Task: estimate the ML-r2SCAN+rVV10 result for amorphous TiO2-SiO2-HfO2-Sc2O3 (28 mol% SiO2, 28 mol% HfO2 and 7.5 mol% Sc2O3, balance TiO2) (remark: a learned potential made the glass).
Answer: gravimetric density 4.94 g/cc